Estimated by a model fitted to DFT

| Crystal | Symmetry | Case | Functional | Remark | Result |
|---|---|---|---|---|---|
| diamond-cubic Ge | - | Zn occupying one Ge site directly beside B substituting for Ge | ML-estimated HSE06 | - | complex binding energy with E_F at the conduction band's bottom -0.6 eV |
| InGaAs2 | P-4m2 | 0 state of interstitial Co, ordered zinc-blende | ML-estimated HSE06 | - | migration barrier 0.31 eV |
| 4H-SiC | - | Pd substituting for C directly beside Si at a site normally held by C | ML-HSE06 | shallow levels aren't counted | E(-1/-2) − E_VBM 2.92 eV |
| Sc2O3 | Ia-3 | As_int in charge state +3, bixbyite | ML-r2SCAN | - | migration barrier 1.83 eV |
| monoclinic ZrO2 | - | N_O substitution paired with W substituting for Zr | estimated HSE06 | shallow levels aren't counted | position of the -1/-2 level above the VBM 5.07 eV |
| cubic boron nitride | - | vanadium interstitial defect paired with Si replacing N | ML-estimated HSE06 | - | Eb for n-type limit, EF = Ec (positive means attraction) 0.76 eV |
| ZnO | P63mc | interstitially diffusing I with charge +1, wurtzite | surrogate r2SCAN | - | kinetic barrier to long-range diffusion 0.65 eV |
| InGaZnO4 | P2/m | La at a site normally held by Zn as a nearest neighbour of W substituting for In, an ordered alloy | surrogate HSE06 | shallow levels aren't counted | distance of the +3/+2 level below the conduction band 0.67 eV |
| bixbyite In2O3 | Ia-3 | Be on In's site next to Mo on In's site | ML-estimated HSE06 | - | neutral binding energy 2.21 eV |
| hexagonal La2O3 | - | P-on-O substitution paired with a single C atom replacing O at nearest-neighbour distance | ML-estimated HSE06 | - | energy released by the reaction C_O(+2) + P_O(-1) → C_O–P_O(+1) 2.49 eV |
| α-Al2O3 | - | Lu_Al-Mg_Al pair | ML-predicted HSE06 | shallow levels aren't counted | transition level above valence band (+2/+1) 0.06 eV |
| ZnSe | - | +1 state of mobile interstitial Br, zinc-blende | estimated r2SCAN | - | migration energy 0.63 eV |
| YF3 | Pnma | Ga atom at an interstitial site [+3], orthorhombic | ML-predicted HSE06 | - | migration energy 1.63 eV |
| rutile GeO2 | - | P-on-Ge substitution adjacent to In on the Ge sublattice | ML-estimated HSE06 | - | energy lowering upon pairing, In_Ge(0) + P_Ge(+1) → In_Ge–P_Ge(+1) 0.48 eV |
| diamond cubic Si | - | defect pair of a sulfur substitutional and a vanadium interstitial | ML-HSE06 | - | pairing energy (neutral pair from neutral constituents, positive = bound) 1.65 eV |
| SnO | P4/nmm | Nb_int with charge +2, tetragonal | surrogate r2SCAN | - | diffusion barrier 1.12 eV |
| monoclinic HfO2 | P21/c | Cd substituting for Hf paired with N in place of one O atom | ML-estimated HSE06 | - | binding energy associated with Cd_Hf(-2) + N_O(+4) → Cd_Hf–N_O(+2) 3.2 eV |
| LiTaO3 | - | Cd on interstitial sites with charge +2, rhombohedral | estimated r2SCAN | - | rate-limiting migration barrier 1.82 eV |
| α-quartz SiO2 | - | C on O's site next to Sr on Si's site | surrogate HSE06 | shallow levels aren't counted | ε(-1/-2) referenced to the valence band edge 5.78 eV |
| ZrSiO4 | I41/amd | first-neighbour pair formed by one Li atom in an interstitial position and the N_O substitutional defect | surrogate HSE06 | shallow levels aren't counted | position of the +5/+2 level above the VBM 0.82 eV |
| SiGe, ordered as zinc blende (the real alloy is random) | - | Mg_Ge substitution next to Sn replacing a Si atom | ML-HSE06 | shallow levels aren't counted | 0/-2 level relative to the VBM 0.46 eV |
| Hf0.5Zr0.5O2 in hafnia's polar orthorhombic form, with Hf and Zr in alternate (001) planes | - | Be substituting for Hf paired with a Ga_Zr substitution | ML-estimated HSE06 | - | binding energy (positive if they attract) (Fermi level at the conduction band's bottom) -0.28 eV |
| diamond | - | Si on C's site next to interstitial Be | ML-HSE06 | shallow levels aren't counted | transition level for +1/0 relative to the VBM 3.26 eV |
| 3C-GaP | - | Te_P substitutional defect and substitutional C on the P site side by side | surrogate HSE06 | - | binding energy with the Fermi level at mid-gap 0.46 eV |